Crystal, Symmetry, System, Functional, Remark, Result
amorphous Ti0.6Ge0.4O2 on GaN, -, -, ML-r2SCAN with hybrid band edges, a learned potential made the glass; this method failed a lab check, electron barrier 1.16 eV
SrZnSe2, "I-42d, no. 122", -, ML-HSEsol, -, electronic permittivity 5.53
Ba3S4I2, "C2/c, no. 15", O substituting for I (OI), ML-r2SCAN+rVV10 with HSE06 band edges, further charges may be stable, transition level above valence band (+1/0) 0.55 eV
Al3Sc(111) on W2C(111) (ζ-Fe2N structure), -, -, ML-r2SCAN+rVV10, this method failed a lab check, work of separation 3.12 J/m²
"Fm-3m Au(110)/R-3m KBiS2(10-14) stack, fit 2", -, -, ML-r2SCAN+rVV10, this method failed a lab check, work of separation 1.01 J/m²
Hf4Sc5Ti6P5, "R-3m, no. 166", -, ML-PBEsol, -, resistivity at 300 K 128 μΩ cm
amorphous Bi23.5Zr10.6Y3.8O62.1, -, -, ML-r2SCAN with HSE06's shift, a learned potential made the glass; this method failed a lab check, estimated Tauc gap 3.34 eV
"amorphous Si–B–O–N (24.5 at.% Si, 15.7 at.% B, 34.7 at.% O and 25.1 at.% N)", -, -, ML-r2SCAN, a learned potential made the glass, static dielectric constant 4.95
I4/mmm Sr3Ti2O7(001)/R-3m BaGeF6(10-10) stack, -, -, ML-r2SCAN+rVV10, this method failed a lab check, work of separation 0.47 J/m²
Zr2Ir2GeTe, "P-4m2, no. 115", -, ML-r2SCAN, -, shear modulus 71 GPa
Zn3TiO5, C2, -, ML-r2SCAN+U, without LO-TO splitting, highest zone-center phonon 696 cm-1
Fm-3m Ca(100)/R-3 CrBr3(0001), -, -, ML-r2SCAN+rVV10 with HSE06 band edges, this method failed a lab check, electron barrier 0.73 eV
CoFe2Se2S, "Pmmn, no. 59", (001) face, ML-r2SCAN, -, surface energy 0.06 J/m2
VIr on c-BN(001), -, -, ML-r2SCAN, -, interface energy 3.72 J/m²
Gd2MgHfO6, "P21/m, no. 11", "(121) face, from the bulk band edges", ML-r2SCAN, -, ionization potential 6.60 eV
NbN on BP(001), -, -, ML-r2SCAN with HSE06 band edges, this method failed a lab check, electron barrier 1.22 eV
Sc(0001)–Sr-terminated orthorhombic perovskite-type SrHfO3(010) interface, -, -, ML-r2SCAN+rVV10 with HSE06 band edges, -, electron barrier 1.03 eV
Ca3Al, "Cmcm, no. 63", -, ML-r2SCAN, -, plasma frequency 2.57 eV
PdIn6Bi2, "C2, no. 5", (010) face, ML-r2SCAN+rVV10, -, surface energy 0.59 J/m2
Pd4SnBi, "Pnma, no. 62", (111) face, ML-r2SCAN, -, surface energy 0.99 J/m2
Ca2CoTeO6, "P21/c, no. 14", -, ML-r2SCAN+U, without LO-TO splitting, highest zone-center phonon 722 cm-1
Na2ZnSnS4, I-4, (112) surface, ML-r2SCAN, -, surface energy 0.46 J/m2
crystalline Nb3ScC4 on a-Al2O3, -, -, ML-r2SCAN, a learned potential made the glass; this method failed a lab check, effective work function 4.01 eV
SrB2Se6 bilayer, -, -, ML-r2SCAN+rVV10, this method failed a lab check, work of separation 0.353 J/m²